Neural-network predictions for materials that may not exist (not simulated directly).

formula	space group	system	theory	remark	result
cubic Ta(110) covered by cubic ZrRu(100)	-	-	ML-r2SCAN+rVV10	this method failed a lab check	work of separation 5.14 J/m²
KCsGeS₃	C2/m	-	ML-HSE06	-	predicted band gap 3.40 eV
Hf4Ti3Mn2N12	I-42d	neutral N vacancy, N-rich	ML-r2SCAN	-	defect formation energy 0.05 eV
AlP	P6₃mc	Sc-for-P substitution (ScP), in the growth that favours it most	ML-r2SCAN+rVV10 with HSE06 band edges	further charges may be stable	formation energy with Fermi level in mid gap 3.96 eV
interface of AlAs₀.₁₂₅Sb₀.₈₇₅ with ZnTe on a (110) GaSb substrate	-	-	ML-HSE06 + SOC	this method failed a lab check	hole barrier from the first layer into the second 0.37 eV
tetragonal CuAu(001) covered by monoclinic CuAl(001), coincidence cell 2	-	-	ML-r2SCAN+rVV10	this method failed a lab check	work of separation 3.66 J/m²
Ni₆Cu₁₀Zn₃Th₃S₂₀	Pc	-	ML-r2SCAN	-	shear modulus 32.0 GPa
LiCa2YSe4	P2/m	-	ML-r2SCAN	-	electronic permittivity 5.59
Pm-3n Nb3Te(111) on I4/mmm Ba3In2O6(001)	-	-	ML-r2SCAN+rVV10 with HSE06 band edges	this method failed a lab check	electron barrier -0.39 eV
ScNa₃Br₆	P3̄1c	at 300 K	ML-r2SCAN+rVV10	-	isotopically pure lattice thermal conductivity 0.56 W/(m K)
HfCu₄Se₄	P4/mbm	-	ML-r2SCAN	without LO-TO splitting	top optical phonon 267 cm-1
amorphous Ga₈Ge₁₁As₃₃S₄₈ (at.%)	-	-	ML-r2SCAN+D3	a learned potential made the glass	formation energy -0.19 eV/atom
amorphous Si₁₉As₁₁Te₁₇S₅₃ (at.%)	-	-	ML-HSE06	a learned potential made the glass	predicted gap without tail states 2.44 eV
(Po,Ga)Ox-inserted amorphous SiO₂/HfO₂ (inserted cations: 75% Po, 25% Ga)	-	-	ML-r2SCAN	a learned potential made the glass; this method failed a lab check; the HfO2 is largely crystalline	threshold shift -0.720 V
film of cubic HoMg(100) on orthorhombic Rh₂O₃(100)	-	-	ML-r2SCAN+rVV10 with HSE06 band edges	this method failed a lab check; 4f levels left out	electron barrier 0.89 eV
ZrRuSi/α-Ga₂O₃(0001) interface	-	-	ML-r2SCAN with HSE06 band edges	this method failed a lab check	electron barrier 0.24 eV
amorphous Ga₃₁Ge₄₂Se₂₇ (at.%)	-	-	ML-r2SCAN+rVV10	a learned potential made the glass	density 5.10 g/cm³
LiZrSe2	P63/mmc	-	ML-r2SCAN	without LO-TO splitting	top optical phonon 321 cm-1
NaH	Fm-3m	H vacancy	ML-DD-RSH-CAM	further charges may be stable	transition level above valence band (0/-1) 5.66 eV
IrNaSe₂	R3̄m	(101̄7) facet	ML-r2SCAN+rVV10	-	ionization energy 4.19 eV
interface of In₀.₈₇₅Al₀.₁₂₅P with InAs₀.₂₅P₀.₇₅ on a (110) AlSb substrate	-	-	ML-HSE06 + SOC	this method failed a lab check	electron barrier from the first layer into the second -0.18 eV
Cu(001) on ZnAl2O4(001) (spinel structure)	-	-	ML-r2SCAN+rVV10 with HSE06 band edges	-	electron barrier 2.42 eV
Ru₃Cr₂N	P6̄m2	neutral N vacancy (VN), N-rich	ML-r2SCAN	-	defect formation energy 2.10 eV
Ti₂Y₂O₇	Cmc2₁	(001) facet	an ML model of the study of adsorption in HSE06 (starting from r2SCAN+rVV10's structures)	-	adsorption energy of H by HSE06 0.51 eV